Values estimated by a neural network for possibly hypothetical materials (not first-principles results).

Formula, Space group, Functional, Average electron effective mass [m0]
ordered Ge4I5.25Cl0.75O, "P2/m, No. 10", ML-r2SCAN, 0.62
NbMnP4O12, "C2, No. 5", ML-r²SCAN+U, 9.0
RbZnF3, P63/mmc, ML-r2SCAN, 0.49
CsScSnS3, P21/m, ML-r²SCAN+rVV10, 0.65
Fr8OCl3F3, "R-3m, No. 166", ML-r²SCAN+rVV10, 0.40
Ba2AuGaS5, "P1, No. 1", ML-r2SCAN, 1.13
K2Sm4HfPbO12, "P21/m, No. 11", ML-r2SCAN, 1.19
Mg2FeAlMo2O8, "Pmma, No. 51", ML-r²SCAN+U, 7.9
Zr(BH4)4, "P-43m, No. 215", ML-r²SCAN+rVV10, 1.86
Na3NpV2Se6, "P-1, No. 2", ML-r2SCAN, 7.3
Rb2ZrBr6, Fm-3m, ML-r²SCAN+rVV10, 1.84
EuLaAgSe2S, "Cmcm, No. 63", ML-r²SCAN+rVV10, 0.67
CsTa2O5F, "P41212, No. 92", ML-r2SCAN, 1.88
LiTcO4·3H2O, "P63mc, No. 186", ML-r²SCAN+rVV10, 11.6
Ba4CdSn11O16, "P212121, No. 19", ML-r2SCAN, 1.16
RbTlZnS2, "P21/m, No. 11", ML-r2SCAN, 0.50
C13H12ClNO, P21, ML-r²SCAN+rVV10, 6.0
Zn3Ga2Te6, R3, ML-r2SCAN, 0.267
RbLi2NbS4, I-42m, ML-r²SCAN+rVV10, 1.29
Ba5Sr15Te3P8SeO4, "Cmc21, No. 36", ML-r²SCAN+rVV10, 0.47
Mg3FeCl8, C2/m, ML-r²SCAN+U+rVV10, 22.2
Y2CoCrO6, "Pm, No. 6", ML-r²SCAN+U, 2.30
RbGdTe2, "R-3m, No. 166", ML-r²SCAN+rVV10, 0.60
LaYSe2F2, "R-3m, No. 166", ML-r²SCAN+rVV10, 0.76